# Learned estimates of DFT results for known or invented materials

ML-r²SCAN+rVV10 run on HfBi in C2/m finished: vibrational free energy (50 K) = 17 meV/atom
ML-r²SCAN run on Ba2ZnTeO6 in Pm finished: vibrational free energy (50 K) = 55 meV/atom